Surrogate-model predictions for real and hypothetical materials (not simulated directly)

compound, functional, remark, result
CaIn2P2(10-12)/MgGeP2(110) interface, ML-r2SCAN+rVV10 with HSE06 band edges, -, Ev(CaIn2P2) - Ev(MgGeP2) 1.21 eV
GdInO3(10-10)/SiB3(100) interface, ML-r2SCAN+rVV10 with HSE06 band edges, 4f levels left out, Ev(GdInO3) - Ev(SiB3) -2.13 eV
TlSe(211)/Ba3P2O8(0001) interface, ML-r2SCAN+rVV10 with HSE06 band edges, -, Ev(TlSe) - Ev(Ba3P2O8) 2.06 eV
Pa-3 RuTe2(100) on Pnma Sr2Sn(100), ML-r2SCAN+rVV10 with HSE06 band edges, -, Ev(RuTe2) - Ev(Sr2Sn) -0.92 eV
PdF4(110)/Hf2N2S(0001) interface, ML-r2SCAN+rVV10 with HSE06 band edges, -, Ev(PdF4) - Ev(Hf2N2S) -1.77 eV
"ThCl4(100)/RbSmSe2(0001) interface, fit 2", ML-r2SCAN+rVV10 with HSE06 band edges, 4f levels left out, Ev(ThCl4) - Ev(RbSmSe2) -4.55 eV
I-42d AgGaS2(103) on P63mc ZnO(10-10), ML-r2SCAN+rVV10 with HSE06 band edges, -, Ev(AgGaS2) - Ev(ZnO) 1.05 eV
GeS(100)/Mg3NF3(100) interface, ML-r2SCAN+rVV10 with HSE06 band edges, -, Ev(GeS) - Ev(Mg3NF3) 1.86 eV
"Cs2TeCl6(100)/c-BN(110) interface, fit 2", ML-r2SCAN+rVV10 with HSE06 band edges, -, Ev(Cs2TeCl6) - Ev(BN) 1.68 eV
NaYS2(10-14)/Ba2PdF6(100) interface, ML-r2SCAN+rVV10 with HSE06 band edges, -, Ev(NaYS2) - Ev(Ba2PdF6) 1.97 eV
Ag3PS4(100)/SiB3(100) interface, ML-r2SCAN+rVV10 with HSE06 band edges, -, Ev(Ag3PS4) - Ev(SiB3) 0.05 eV
Li2Se(110)/Cs2HgO2(001) interface, ML-r2SCAN+rVV10 with HSE06 band edges, -, Ev(Li2Se) - Ev(Cs2HgO2) -1.63 eV
NaBr(100)/Ca3BiN(100) interface, ML-r2SCAN+rVV10 with HSE06 band edges, -, Ev(NaBr) - Ev(Ca3BiN) -4.97 eV
Pbcn CaNb2O6(010) on R-3m Ba2PCl(0001), ML-r2SCAN+rVV10 with HSE06 band edges, -, Ev(CaNb2O6) - Ev(Ba2PCl) -4.17 eV
"I4/mmm SrO2(001) on P43212 SiO2(101), fit 2", ML-r2SCAN+rVV10 with HSE06 band edges, -, Ev(SrO2) - Ev(SiO2) 2.26 eV
GaP(110)/MnSe(100) interface, ML-r2SCAN+rVV10 with HSE06 band edges, -, Ev(GaP) - Ev(MnSe) -0.11 eV
NaF(100)/tetragonal BaTiO3(210) interface, ML-r2SCAN+rVV10 with HSE06 band edges, -, Ev(NaF) - Ev(BaTiO3) -3.43 eV
Aea2 Si2CN4(100) on Pnma MoO3(100), ML-r2SCAN+rVV10 with HSE06 band edges, -, Ev(Si2CN4) - Ev(MoO3) 1.82 eV
AlPO4(10-10)/Bi2MoO6(100) interface, ML-r2SCAN+rVV10 with HSE06 band edges, -, Ev(AlPO4) - Ev(Bi2MoO6) -2.66 eV
PtP2(110)/trigonal SiO2(10-10) interface, ML-r2SCAN+rVV10 with HSE06 band edges, -, Ev(PtP2) - Ev(SiO2) 3.14 eV
BaF2(111)/BaO2(110) interface, ML-r2SCAN+rVV10 with HSE06 band edges, -, Ev(BaF2) - Ev(BaO2) -3.86 eV
P63/mmc WSe2(0001) on P-3m1 SrMg2Sb2(10-11), ML-r2SCAN+rVV10 with HSE06 band edges, -, Ev(WSe2) - Ev(SrMg2Sb2) -1.10 eV
SrZnO2(001)/tetragonal BaTiO3(100) interface, ML-r2SCAN+rVV10 with HSE06 band edges, -, Ev(SrZnO2) - Ev(BaTiO3) 0.03 eV
GaSb(100)/WSe2(0001) interface, ML-r2SCAN+rVV10 with HSE06 band edges, -, Ev(GaSb) - Ev(WSe2) 0.98 eV
Bi2Al4O9(001)/Sb2S3(101) interface, ML-r2SCAN+rVV10 with HSE06 band edges, -, Ev(Bi2Al4O9) - Ev(Sb2S3) -0.68 eV
rhombohedral Al2O3(11-23)/InGaN2(010) [wurtzite (10-10)] interface, ML-r2SCAN+rVV10 with HSE06 band edges, -, Ev(Al2O3) - Ev(InGaN2) -2.07 eV
Pbcn Rh2O3(100) on Fm-3m Ba2MgWO6(111), ML-r2SCAN+rVV10 with HSE06 band edges, -, Ev(Rh2O3) - Ev(Ba2MgWO6) 1.52 eV
"P21/m HfS3(001) on R-3m SrCN2(01-12), fit 2", ML-r2SCAN+rVV10 with HSE06 band edges, -, Ev(HfS3) - Ev(SrCN2) -1.17 eV
InP(100)/Ba2HfS4(001) interface, ML-r2SCAN+rVV10 with HSE06 band edges, -, Ev(InP) - Ev(Ba2HfS4) 1.32 eV
Fm-3m ZrO2(110) on P-4m2 ScGaN2(100) [zincblende (110)], ML-r2SCAN+rVV10 with HSE06 band edges, -, Ev(ZrO2) - Ev(ScGaN2) -1.78 eV
AlSb(110)/BAs(100) interface, ML-r2SCAN+rVV10 with HSE06 band edges, -, Ev(AlSb) - Ev(BAs) -0.29 eV
P-3m1 CaMg2Sb2(0001) on R-3m RbTbSe2(0001), ML-r2SCAN+rVV10 with HSE06 band edges, 4f levels left out, Ev(CaMg2Sb2) - Ev(RbTbSe2) -0.87 eV